{"formula": "KYS2", "sg": "R-3m", "case": "(01-15) surface", "xc": "ML-r2SCAN+rVV10", "surface energy [J m-2]": 0.6}
{"formula": "trigonal CoMoTe4(0001) surface", "sg": "P3m1", "xc": "ML-r2SCAN+rVV10", "surface energy [J m-2]": 0.2}